LaCdB7Pb8O21 in R3
functional: ML-DFT-HSE06
refractive index: 2.0